Machine-learning estimates, not calculations

Y2C (0001) grown on Er (10-11) by estimated r2SCAN+rVV10 -> W_sep 2 J/m²
TiB (001) grown on Nb2Se (001) by estimated r2SCAN+rVV10 -> W_sep 2.4 J/m²